ML estimates for known or invented materials

ML-r²SCAN+rVV10 with HSE06 band edges run on Pt(001) on LiAlO2(100) (γ-LiAlO2 structure) finished: n-type Schottky barrier = 3.1 eV
ML-r²SCAN+rVV10 with HSE06 band edges run on Hf (0001) on top of CaWO₄ (112) (scheelite type) finished: n-type Schottky barrier = 1.0 eV
ML-r²SCAN+rVV10 with HSE06 band edges run on Re (0001) on top of KTaO₃ (110) (cubic perovskite type) finished: n-type Schottky barrier = -0.2 eV
ML-r²SCAN+rVV10 with HSE06 band edges run on Mg (0001) on top of YF₃ (111) (β-YF3 type) finished: n-type Schottky barrier = 2.8 eV
ML-r²SCAN+rVV10 with HSE06 band edges run on Pb(111) on La-ended La2SiO5(010) (X1 oxyorthosilicate structure) finished: n-type Schottky barrier = 2.4 eV
ML-r²SCAN+rVV10 with HSE06 band edges run on Zr(0001) on ZnF2(100) (rutile structure) finished: n-type Schottky barrier = 1.0 eV
ML-r²SCAN+rVV10 with HSE06 band edges run on K(110) on KBr(001) (rock salt structure) finished: n-type Schottky barrier = 0.6 eV
ML-r²SCAN+rVV10 with HSE06 band edges run on RuAl(110) on SiC(11−20) (4H structure) finished: n-type Schottky barrier = 1.6 eV
ML-r²SCAN+rVV10 with HSE06 band edges run on Bi (0001) on top of MgTiO₃ (101̄4) (ilmenite type) finished: n-type Schottky barrier = 1.2 eV
ML-r²SCAN+rVV10 with HSE06 band edges run on V (110) on top of ZnO (112̄0) (wurtzite type) finished: n-type Schottky barrier = -0.3 eV
ML-r²SCAN+rVV10 with HSE06 band edges run on Sr (111) on top of PbWO₄ (101) (scheelite type) finished: n-type Schottky barrier = 0.7 eV
ML-r²SCAN+rVV10 with HSE06 band edges run on CuAu (101) on top of GaPO₄ (011̄2) (berlinite type) finished: n-type Schottky barrier = 2.7 eV
ML-r²SCAN+rVV10 with HSE06 band edges run on Sn (100) on top of Na₂O (111) (antifluorite type) finished: n-type Schottky barrier = 2.1 eV
ML-r²SCAN+rVV10 with HSE06 band edges run on Pb (111) on top of CaTiO₃ (001) (orthorhombic perovskite type) finished: n-type Schottky barrier = 0.3 eV
ML-r²SCAN+rVV10 with HSE06 band edges run on CuZn(110) on ZrO2-ended BaZrO3(001) (cubic perovskite structure) finished: n-type Schottky barrier = 1.8 eV
ML-r²SCAN+rVV10 with HSE06 band edges run on Cd (0001) on top of YTaO₄ (010) (M′-fergusonite type) finished: n-type Schottky barrier = 1.0 eV
ML-r²SCAN+rVV10 with HSE06 band edges run on Cu(111) on YOF(0001) (rhombohedral oxyfluoride structure) finished: n-type Schottky barrier = 3.3 eV
ML-r²SCAN+rVV10 with HSE06 band edges run on Pt (111) on top of BeO (112̄0) (wurtzite type) finished: n-type Schottky barrier = 6.0 eV
ML-r²SCAN+rVV10 with HSE06 band edges run on Sb (0001) on top of MgTiO₃ (0001) (ilmenite type) finished: n-type Schottky barrier = 3.0 eV
ML-r²SCAN+rVV10 with HSE06 band edges run on Sr (001) on top of Al₂O₃ (011̄2) (corundum structure) finished: n-type Schottky barrier = 2.8 eV
ML-r²SCAN+rVV10 with HSE06 band edges run on Fe (110) on top of Y₂Si₂O₇ (111) (thortveitite type) finished: n-type Schottky barrier = 2.2 eV
ML-r²SCAN+rVV10 with HSE06 band edges run on Pd(001) on Al-ended LiAlO2(101) (γ-LiAlO2 structure) finished: n-type Schottky barrier = 3.7 eV
ML-r²SCAN+rVV10 with HSE06 band edges run on Al (001) on top of BaF₂ (111) (fluorite type) finished: n-type Schottky barrier = 2.5 eV
ML-r²SCAN+rVV10 with HSE06 band edges run on Sn (100) on top of BP (110) (zinc blende type) finished: n-type Schottky barrier = 1.3 eV